Properties predicted by machine learning for materials that may not exist:

crystal  symmetry  theory  longitudinal sound velocity [km/s]
ordered Cu2Cd0.5Zn0.5GeS4  P-42m, tetragonal  ML-r2SCAN meta-GGA  5.21
PtRhSe3  R-3m, rhombohedral  ML-r²SCAN+rVV10  3.38
NdGa4Cu3Pt5  Pmm2, orthorhombic  ML-r2SCAN meta-GGA  4.16
La14Nb3Ge14Pd35W  Ibam, orthorhombic  ML-r2SCAN meta-GGA  4.29
Y8Zn2Ga3Ge3  Pmm2, orthorhombic  ML-r2SCAN meta-GGA  4.90
La5Sn3I  P63/mcm  ML-r2SCAN meta-GGA  3.75
Nb3MoSe2S6  Cm, monoclinic  ML-r²SCAN+rVV10  4.31
NdAl2Ge2  P-62m, hexagonal  ML-r2SCAN meta-GGA  4.78